Machine-learning estimates, not calculations

Q: What does ML-predicted r2SCAN+rVV10 give for a L21 Co2FeAl(100)/cubic zinc selenide (100) stack (remark: this method failed a lab check: work of separation)?
A: The work of separation W_sep is 2 J/m2.

Q: What does ML-predicted r2SCAN+rVV10 give for a hexagonal manganese arsenide (10-10)/C49 zirconium disilicide (021) stack?
A: The work of separation W_sep is 1.9 J/m2.

Q: What does ML-predicted r2SCAN+rVV10 give for P-3m1 Sb2Te(0001) on Pbcm TlF(100) (remark: this method failed a lab check: work of separation)?
A: The work of separation W_sep is 0.3 J/m2.

Q: What does ML-predicted r2SCAN+rVV10 give for a monoclinic zirconium tritelluride (10-1)/perovskite lanthanum lutetium oxide (100) stack (remark: this method failed a lab check: work of separation)?
A: The work of separation W_sep is 0.9 J/m2.